Surrogate-model predictions:

ML-r2SCAN run on amorphous Ni73Ti21Si6 (remark: a learned potential made the glass) finished: density = 7.76 g/cm³
ML-r2SCAN+rVV10 run on I4̄2d CuGaSe₂ (110) grown on P4mm PbTiO₃ (100) (remark: this method failed a lab check) finished: work of separation = 0.68 J/m²
ML-r2SCAN run on iron-scandium-boron metallic glass (61 at.% Fe, 10 at.% Sc and 29 at.% B) (remark: a learned potential made the glass) finished: formation energy = -0.07 eV/atom
ML-r2SCAN+U run on Mo₂Sc₂O₇ (I4₁/a) finished: mean linear thermal expansion at 300 K = 9.7 ppm/K
ML-r2SCAN+rVV10 with HSE06 band edges run on ML Bi₂Se₃/NbN (100) (remark: this method failed a lab check) finished: electron barrier = -0.86 eV
ML-r2SCAN run on SnAgY (P6₃mc) finished: phonon-limited resistivity at 300 K = 30.8 μΩ cm
ML-RPBE run on TaTiN₂ (R3̄m), (101̄4) face finished: adsorption energy of O by RPBE = -1.11 eV
ML-r2SCAN run on Zn3Si2O7 (C2221) (remark: without LO-TO splitting) finished: highest zone-center phonon frequency = 1021 cm-1
ML-r2SCAN run on cobalt-tungsten-boron metallic glass (69 at.% Co, 16 at.% W and 15 at.% B) (remark: a learned potential made the glass) finished: formation energy = 0.13 eV/atom
ML-r2SCAN run on a-Ta-Hf-Al-O (cation ratio Ta:Hf:Al = 42:37:21) (remark: a learned potential made the glass) finished: static dielectric constant = 16.1
ML-r2SCAN run on diamond (111) contacted by Zr₂Ga finished: interface energy = 2.53 J/m²
ML-r2SCAN+rVV10 run on C₈H₅N₄NaO₄ (P1̄) finished: hole mass = 11.3 m_e